Machine-learning estimates, not calculations

monoclinic HfO2 (P21/c), Ba at a Hf site next to an extra, interstitial O atom
functional: estimated HSE06
remark: shallow levels aren't counted
ε(-2/-4) above the valence band maximum: 2.95 eV